{"compound": "film of W(110) on AlF₃(01−12) (rhombohedral trifluoride type)", "method": "ML-r2SCAN+rVV10", "remark": "this method failed a lab check", "wetting angle θ [°]": 145}
{"compound": "film of NiAl(110) on Ga-terminated Ti₂GaC(0001) (211 MAX type)", "method": "ML-r2SCAN+rVV10", "remark": "this method failed a lab check", "wetting angle θ [°]": 65}